Estimates from a network trained on simulations (not first-principles results).

Formula; Symmetry; Theory; Result
Ti2CoNb2; #127; ML-r2SCAN meta-GGA; imaginary part of the interband dielectric function at 2 eV 28
Ag2SnSiTe4; #42; ML-r2SCAN+rVV10; slope of E_g versus pressure -26 meV/GPa